Rough figures, taken from calculations and perturbed at random.

Modelling CaTa$_{4}$O$_{11}$(10-12)/ScAlN$_{2}$(010) [wurtzite (10-10)] with approximate r²SCAN+rVV10 with HSE06 band edges, one finds that the conduction offset (film less substrate) is -0.8 eV.
Approximate r²SCAN+rVV10 with HSE06 band edges | RbDyO$_{2}$(10-14)/Bi$_{2}$Te$_{3}$(0001) (remark: 4f levels left out) | conduction offset (film less substrate) | 5.01 eV
Evaluating the conduction offset (film less substrate) for Sm$_{2}$O$_{2}$S(0001)/La$_{2}$SiO$_{5}$(100) (remark: 4f levels left out) with approximate r²SCAN+rVV10 with HSE06 band edges gives about -0.59 eV.
Estimated conduction offset (film less substrate) for cubic GeTe(110)/La$_{2}$Hf$_{2}$O$_{7}$(110) (approximate r²SCAN+rVV10 with HSE06 band edges): about -2.6 eV.
The conduction offset (film less substrate) for InAs(110)/hexagonal MoTe$_{2}$(0001), according to approximate r²SCAN+rVV10 with HSE06 band edges, is about -1.22 eV.
The short answer is that the approximate r²SCAN+rVV10 with HSE06 band edges conduction offset (film less substrate) for CaF$_{2}$(110)/trigonal Si$_{3}$N$_{4}$(10-10) is about -0.11 eV.
Turning to BiO$_{2}$(100)/WSe$_{2}$(0001), the approximate r²SCAN+rVV10 with HSE06 band edges conduction offset (film less substrate) amounts to -0.44 eV.
For the conduction offset (film less substrate) for Bi$_{2}$O$_{2}$Te(103)/TiNiSn(110), the approximate r²SCAN+rVV10 with HSE06 band edges value is about -0.58 eV.
[approximate r²SCAN+rVV10 with HSE06 band edges] The conduction offset (film less substrate) for P21/c La2SiO5(100) on Cmcm Ca3VN3(100) is -0.07 eV.
For a system consisting of P3121 Te(10-10) on F-43m CdS(100), the approximate r²SCAN+rVV10 with HSE06 band edges conduction offset (film less substrate) is -1.03 eV.
The short answer is that the approximate r²SCAN+rVV10 with HSE06 band edges conduction offset (film less substrate) for Ga$_{2}$AsP(100) [zincblende (110)]/CaS(100) is about -0.3 eV.
